Na2Pa2GePbO10 in Pc was studied in ML-r2SCAN, quasi-harmonic to first order, where its mean linear thermal expansion coefficient at 300 K from r2SCAN equals 9 ppm/°C. Within ML-r2SCAN, quasi-harmonic to first order, cubic Sr21La3In2Sn7 in Pm-3m is found to have a mean linear thermal expansion coefficient at 300 K from r2SCAN of 16 ppm/°C. Within ML-r2SCAN, quasi-harmonic to first order, Zr3RuCu in Cmcm is found to have a mean linear thermal expansion coefficient at 300 K from r2SCAN of 8 ppm/°C. Within ML-r2SCAN, quasi-harmonic to first order, triclinic HgIn15O24 in P1 is found to have a mean linear thermal expansion coefficient at 300 K from r2SCAN of 7 ppm/°C. cubic Sc2Fe3Cr in P4_332 was studied in ML-r2SCAN, quasi-harmonic to first order, where its mean linear thermal expansion coefficient at 300 K from r2SCAN equals 10 ppm/°C. orthorhombic MgFe2P in Cmcm was studied in ML-r2SCAN, quasi-harmonic to first order, where its mean linear thermal expansion coefficient at 300 K from r2SCAN equals 14 ppm/°C. Within ML-r2SCAN, quasi-harmonic to first order, rhombohedral Ca2Ti3Al in R-3m is found to have a mean linear thermal expansion coefficient at 300 K from r2SCAN of 12 ppm/°C. Within ML-r2SCAN, quasi-harmonic to first order, tetragonal Sc5Ga3SeO15 in I4/mmm is found to have a mean linear thermal expansion coefficient at 300 K from r2SCAN of 8 ppm/°C. hexagonal Nb5Ga4 in P6_3/mcm was studied in ML-r2SCAN, quasi-harmonic to first order, where its mean linear thermal expansion coefficient at 300 K from r2SCAN equals 8 ppm/°C. Within ML-r2SCAN, quasi-harmonic to first order, rhombohedral Co3Ni5Pd4Pt2 in R3 is found to have a mean linear thermal expansion coefficient at 300 K from r2SCAN of 12 ppm/°C. Within ML-r2SCAN, quasi-harmonic to first order, trigonal Zr4Ga2CN in P-3m1 is found to have a mean linear thermal expansion coefficient at 300 K from r2SCAN of 8 ppm/°C. orthorhombic Mg7Si2Se8O3 in Pmmm was studied in ML-r2SCAN, quasi-harmonic to first order, where its mean linear thermal expansion coefficient at 300 K from r2SCAN equals 14 ppm/°C.